Values estimated by a neural network for known or invented materials (not calculations)

Zn<sub>5</sub>Pd<sub>3</sub>Y<sub>2</sub> in P6<sub>3</sub>/mcm / ML-r²SCAN / ε<sub>1</sub> at 633 nm: -11.5
ZrTmGe<sub>6</sub>At<sub>2</sub> in P6<sub>3</sub>/mmc / ML-r²SCAN / minimum unscreened plasma frequency: 0.97 eV
AlHfNi<sub>2</sub> in P6<sub>3</sub>/mmc / ML-r²SCAN / elastic tensor component C<sub>12</sub>: 132 GPa
Sn<sub>2</sub>Pd<sub>5</sub>La<sub>2</sub> in P4/mmm / ML-r²SCAN / intensity reflection coefficient at 650 nm: 54.4 %
AuNa<sub>7</sub>Si<sub>4</sub>O<sub>12</sub> in P1 / ML-r²SCAN / modulus of elasticity: 78 GPa
Cr2SiO4 in Fddd / ML-r2SCAN+U shifted to the HSE06 gap / optical absorption edge at 10 μm⁻¹ (direct transitions only): 4.77 eV
Rh<sub>4</sub>CaAs<sub>3</sub> in P4/mmm / ML-r²SCAN / product of resistivity and electron mean free path along the most favourable axis: 18.9 ×10⁻¹⁶ Ω m²
Bi<sub>4</sub>Te<sub>3</sub>S<sub>3</sub> in R3m / ML-r2SCAN+rVV10 and r2SCAN / effective LO phonon energy ħω_LO: 21.1 meV
Hf2BO in R-3m / ML-r²SCAN / volume: 12.7 Å^3/atom
film of C49 ZrSi<sub>2</sub> (010) on hexagonal YCuO<sub>2</sub> (11-20), lattice match 3 / ML-r2SCAN+rVV10 with HSE06 band edges (remark: this method failed a lab check) / E<sub>F</sub> − E<sub>v</sub> at the interface: 2.60 eV
K4ThZn2Sb8O22 in P-1 / ML-r²SCAN / maximum polar LO phonon wavenumber: 783 cm^-1
InMn<sub>2</sub>Y in Fm-3m, (110) surface plane / ML-r²SCAN / mean tensile surface stress (τ<sub>11</sub> + τ<sub>22</sub>)/2: 1.11 N/m